crystal & symmetry & method & bulk modulus B$_0$ [GPa] \\
\hline
MnNiSn$_4$ & I422 & ML-r2SCAN meta-GGA & 74 \\
Y2IrCu6 & P6/mmm & ML-r2SCAN meta-GGA & 121 \\
NaMo$_6$CCl$_{18}$ & P1 & ML-r2SCAN+U+rVV10 & 16 \\
C$_{12}$H$_{17}$N$_4$O$_6$P & Pmn2$_1$ & ML-r2SCAN+rVV10 & 17 \\